# Surrogate-model predictions for real and hypothetical materials (not simulated directly)

[ML-DFT (r2SCAN)] CaY2In2Ga4Ag6 (space group P4/nmm, tetragonal): bulk modulus K = 76 GPa
[ML-r²SCAN+rVV10] Sb4Se2S3 (space group C2/c): average electron effective mass = 0.3 m_e
[ML-r²SCAN+rVV10] amorphous S66P23Nb8Na3 oxide (remark: a learned potential made the glass): volumetric mass density = 3.0 g/cm3
[ML-HSE06 + SOC] InP/In0.125Al0.875As0.6875P0.3125 interface, (110) orientation, at the in-plane lattice constant of InP (remark: this method failed a lab check): E_v(InP) - E_v(In0.125Al0.875As0.6875P0.3125) = -0.1 eV
[ML-DFT (r2SCAN)] V9Hg2B16 (space group P-6m2, hexagonal): Drude plasma frequency = 3.1 eV
[ML-HSE06 + SOC] AlSb/Al0.25Ga0.75Sb on In0.125Al0.875Sb(001) (remark: this method failed a lab check): E_v(AlSb) - E_v(Al0.25Ga0.75Sb) = -0.4 eV
[ML-DFT (r2SCAN)] La3TaO7 (space group C222_1, orthorhombic): α_V/3 at room temperature = 5 10⁻⁶/K
[ML-hybrid DFT (HSE06)] HfNbV7In7Si8 (space group P2/m, monoclinic): estimated energy gap = 0.0 eV
[ML-DFT (r2SCAN)] BiBaVO5 (space group P21/c): average electron effective mass = 4 m_e
[ML-r²SCAN with hybrid band edges] GaN/a-La0.9Si0.1O1.13N0.28 interface (remark: a learned potential made the glass; this method failed a lab check): E_c(La0.9Si0.1O1.13N0.28) - E_c(GaN) = 1.2 eV
[ML-r²SCAN+rVV10] Cd3Ti(H2AsO3)8·4H2O (space group P1, triclinic): estimated energy gap = 2.4 eV
[ML-hybrid DFT (HSE06)] Er2SiS5 (space group I-4, tetragonal) (remark: 4f levels left out): estimated energy gap = 3.1 eV